Estimated by a model fitted to DFT

| formula | theory | remark | result |
|---|---|---|---|
| Pnma ZrPtGe(101) on P-3m1 Ta2C(10-10) | ML-r2SCAN+rVV10 | - | work per unit area to separate the interface into two free surfaces 4.34 J m⁻² |
| YbIn(100) on Ga2Se3(010) | ML-r2SCAN+rVV10 | this method failed a lab check: work of separation | work per unit area to separate the interface into two free surfaces 2.13 J m⁻² |
| RuAl(110) on Ta2C(0001) (anti-CdI2 structure) | ML-r2SCAN+rVV10 | this method has passed no lab check, and failed one on pairs that react | reversible work per unit area to separate the interface into two free surfaces 5.31 J m⁻² |
| Ti2InN(0001) on TiH2(101) | ML-r2SCAN+rVV10 | - | work per unit area to separate the interface into two free surfaces 3.95 J m⁻² |
| Bi(0001) on trigonal La2O3(01-11) | ML-r2SCAN+rVV10 | this method failed a lab check: work of separation | work per unit area to separate the interface into two free surfaces 0.39 J m⁻² |
| PdCu3(100) on PbSe(110) | ML-r2SCAN+rVV10 | this method failed a lab check: work of separation | work per unit area to separate the interface into two free surfaces 1.54 J m⁻² |
| Pm-3m ScPt(110) on Fm-3m K2PdCl6(110) | ML-r2SCAN+rVV10 | this method failed a lab check: work of separation | work per unit area to separate the interface into two free surfaces 2 J m⁻² |
| Tm(10-11) on KNdS2(0001) | ML-r2SCAN+rVV10 | this method failed a lab check: work of separation | work per unit area to separate the interface into two free surfaces 0.4 J m⁻² |
| La(001) deposited on Ta-ended Ta2B(001) | ML-r2SCAN+rVV10 | this method has passed no lab check, and failed one on pairs that react | reversible work per unit area to separate the interface into two free surfaces 2.46 J m⁻² |
| R-3c Ti2O3(01-12) on R-3m PdCoO2(0001) | ML-r2SCAN+rVV10 | - | work per unit area to separate the interface into two free surfaces 4.34 J m⁻² |
| Bi3Se4(0001) on BaSiO3(001) | ML-r2SCAN+rVV10 | this method failed a lab check: work of separation | work per unit area to separate the interface into two free surfaces 0.23 J m⁻² |
| NbAu2(10-11) on KYS2(10-14) | ML-r2SCAN+rVV10 | this method failed a lab check: work of separation | work per unit area to separate the interface into two free surfaces 1.13 J m⁻² |
| Zr(0001) deposited on MgO(110) | ML-r2SCAN+rVV10 | this method failed a lab check: a work of adhesion's change between two substrates | reversible work per unit area to separate the interface into two free surfaces 2.47 J m⁻² |
| Fm-3m DyH2(110) on Pnma BaCu2S2(001) | ML-r2SCAN+rVV10 | this method failed a lab check: work of separation | work per unit area to separate the interface into two free surfaces 1.81 J m⁻² |
| HfTe3(001) on AlGaAs2(100) [zincblende (110)] | ML-r2SCAN+rVV10 | this method failed a lab check: work of separation | work per unit area to separate the interface into two free surfaces 0.45 J m⁻² |
| TiW(100) [bcc (100)] on TiSi2(111) [Fddd] | ML-r2SCAN+rVV10 | - | work per unit area to separate the interface into two free surfaces 4.01 J m⁻² |
| Pnma HfSi(001) on C2/c GdNbO4(010) | ML-r2SCAN+rVV10 | this method failed a lab check: work of separation | work per unit area to separate the interface into two free surfaces 1.28 J m⁻² |
| PrMg2(110) on Cu(111) | ML-r2SCAN+rVV10 | - | work per unit area to separate the interface into two free surfaces 2.56 J m⁻² |
| cubic HfO2(111) on cubic GeTe(100) | ML-r2SCAN+rVV10 | - | work per unit area to separate the interface into two free surfaces 0.45 J m⁻² |
| Co2MnGe(100) on TiAl(110) | ML-r2SCAN+rVV10 | - | work per unit area to separate the interface into two free surfaces 5.33 J m⁻² |
| Cmcm ScSi(010) on P63mc GaN(10-10) | ML-r2SCAN+rVV10 | this method failed a lab check: work of separation | work per unit area to separate the interface into two free surfaces 2.03 J m⁻² |
| ZrB2(0001) on RbLaO2(10-14) | ML-r2SCAN+rVV10 | this method failed a lab check: work of separation | work per unit area to separate the interface into two free surfaces 0.77 J m⁻² |
| TbHg(111) on YIr2(111) | ML-r2SCAN+rVV10 | - | work per unit area to separate the interface into two free surfaces 4.28 J m⁻² |
| Ag2F(10-10) on FeNi3(110) | ML-r2SCAN+rVV10 | - | work per unit area to separate the interface into two free surfaces 2.3 J m⁻² |